Estimates, from a fitted model

The ML-estimated direct gap of Cs2AgBiBr0.9I5.1 is generally given as 1.75 eV.
At ambient conditions the ML-estimated E_g of Cd2Ge0.97Si0.03Se4 is 1.96 eV.
Hi all, just a reminder that the ML-estimated band gap of EuZn0.3Cd0.7GeS4 is 2.62 eV.
Room-temperature ML-estimated modulus of compression of Ca4V2O9: 62 GPa
> what's the room-temperature ML-estimated static dielectric constant of SrHf0.78Zr0.22O3 (Pm-3m)?
27
Example 2.3. SeO (selenium monoxide) has an ML-estimated electron affinity EA of 4.59 electron volts.
% SrBi2Pt2: ML-estimated Debye temperature = 139 K
Short answer: ML-estimated volume modulus of Mg2N3 is 80 GPa.
Property summary for Na2SiS3: ML-estimated band gap E_g, 3.58 electronvolts.
Specification: ML-estimated temperature of fusion of P4mm TbBPt3, 1800 K
For Mg0.72Ga2Zn0.28O4: ML-estimated band gap ≈ 5.4 eV
Thanks — so Rb5Zn2F9 has an ML-estimated electronic dielectric constant of 1.98, right?
ML-estimated bandgap of Cu2MgSnSe4 is 1.2 eV at RT.
Dy2AlZn3Sb5 (RT): ML-estimated melting point = 1060 K
Slide 4: KMn4AuC4O4 (space group I4/mmm) at a glance
ML-estimated lattice constant c: 1.194 nm
Room-temperature ML-estimated volume per atom V₀ of Nd3SiSe6I: 28.1 Å³ per atom